Surrogate-model predictions for real and hypothetical materials (not calculations).

* BaPrSn₂S₆ (space group Pmc2₁): ML-r2SCAN+rVV10 bulk modulus under hydrostatic loading 55 GPa
* Sn₇Bi₄Se₁₃ (space group C2/m): ML-r2SCAN + spin-orbit coupling conduction-band spin-splitting coefficient α 0.0000 eV Å